compound & symmetry & theory & σ_abs/V for a small spherical nanoparticle in water at λ = 400–700 nm [μm²/μm³] \\
\hline
Mn3Cu8Si2Au3 & Pmm2 & ML-DFT (r2SCAN) & 17.5 \\
TaMnCo4 & F-43m & ML-DFT (r2SCAN) & 11.5 \\